| crystal | theory | valence band lineup (KAuO2 measured from BN) [eV] |
|---|---|---|
| KAuO2(011) [Pmmm] on top of BN(0001) [P63/mmc] | ML-r²SCAN+rVV10 with HSE06 band edges | 0.6 |